Estimated by a model fitted to DFT

Calculations on a complex of a P_Si substitution and a S atom occupying an O site in α-quartz SiO2 with ML-HSE06 (remark: shallow levels aren't counted) yield a +2/+1 level, VBM-referenced of 0.02 eV.
Calculations on an empty Hf lattice site and In substituting for Hf side by side in monoclinic HfO2 in P21/c with estimated HSE06 (remark: shallow levels aren't counted) yield a transition level above valence band (-3/-5) of 2.44 eV.
With surrogate HSE06, we obtain for Sb on Al's site next to interstitial Ni in wurtzite AlN (remark: shallow levels aren't counted) a ε(-1/-2) referenced to the valence band edge of 5.29 eV.
Calculations on the P_C-V_C complex in 4H-SiC with ML-HSE06 (remark: shallow levels aren't counted) yield a ε(0/-1) − E_V of 2.23 eV.
With ML-estimated HSE06, we obtain for C on N's site next to Zr on Si's site in β-Si3N4 (remark: shallow levels aren't counted) a transition level above valence band (+1/0) of 1.27 eV.
Calculations on Lu on Zr's site next to interstitial F in monoclinic ZrO2 in P21/c with surrogate HSE06 (remark: shallow levels aren't counted) yield a transition level above valence band (-1/-2) of 1.56 eV.
Calculations on a complex of C replacing a Hf atom and a H interstitial in Hf0.5Zr0.5O2 in hafnia's polar orthorhombic form, with Hf and Zr in alternate (001) planes with surrogate HSE06 (remark: shallow levels aren't counted) yield a ε(+2/+1) − E_V of 0.71 eV.
Calculations on a Li_Zn substitution beside Ge at an In site in crystalline InGaZnO4, with Ga and Zn ordered in rows with estimated HSE06 (remark: shallow levels aren't counted) yield a ε(+1/0) − E_V of 0.33 eV.
Calculations on the Fe_Be-Cu_i complex in α-BeO with estimated HSE06 (remark: shallow levels aren't counted) yield a thermodynamic charge transition level (+2/+1) from the valence band of 2.81 eV.
With estimated HSE06, we obtain for B on Ga's site next to Cu on Ga's site in wurtzite GaN (remark: shallow levels aren't counted) a thermodynamic +1/0 level above the valence band of 0.12 eV.
With ML-HSE06, we obtain for a complex of Fe at a Sr site and a vacancy on the O site in tetragonal SrTiO3 (remark: shallow levels aren't counted) a E(+4/+3) − E_VBM of 0.4 eV.
Calculations on a vacant arsenic site beside niobium at a gallium site in zinc-blende GaAs with ML-HSE06 (remark: shallow levels aren't counted) yield a E(0/-1) − E_VBM of 0.86 eV.
With estimated HSE06, we obtain for an extra, interstitial carbon atom paired with a copper interstitial in silicon (remark: shallow levels aren't counted) a ε(0/-1) − E_V of 0.8 eV.
With ML-estimated HSE06, we obtain for substitutional Si on the O sublattice paired with Y replacing an Al atom in alpha-Al2O3 in R-3c (remark: shallow levels aren't counted) a +1/0 charge-state transition energy above the VBM of 3.32 eV.
With surrogate HSE06, we obtain for N on the O sublattice paired with the Cl_i defect at nearest-neighbour distance in cubic Y2O3 (remark: shallow levels aren't counted) a 0/-1 ionization level above the VBM of 3.11 eV.
Calculations on a single N atom replacing O and interstitial Ni side by side in β-Ga2O3 in C2/m with ML-HSE06 (remark: shallow levels aren't counted) yield a E(0/-1) − E_VBM of 3.8 eV.